ML estimates for known or invented materials.

Q: What does ML-DFT (r2SCAN) give for hexagonal Hf2ScP2 in P63/mmc, No. 194?
A: The least unscreened plasma energy over polarisations is 2.37 eV.